Approximate values from a learned model for known or invented materials (not simulated directly)

crystal & space group & theory & result \\
\hline
hexagonal Li5NbO4 (0001) surface & #194 & an ML model of the study of adsorption in HSE06 (starting from r²SCAN's structures) & HSE06 adsorption energy of O 0.79 eV \\
Pd2Ge/GaAs(001) & - & ML-r2SCAN & interface energy per unit area 0.95 J m-2 \\